Surrogate-model predictions

- LuMg(110) (Pm-3m)/MgH2(100) (P42/mnm) junction: ML-r2SCAN+rVV10 (remark: this method failed a lab check: work of separation) work of interfacial separation 1.71 J/m²
- Cs(110) (Im-3m)/Nb3Au(100) (Pm-3n) junction: ML-r2SCAN+rVV10 work of interfacial separation 1.11 J/m²